## amorphous silicon magnesium oxide (Si0.88Mg0.12O1.88)
ML-HSE06 results
remark: a learned potential made the glass
estimated gap with tail states: 5.8 eV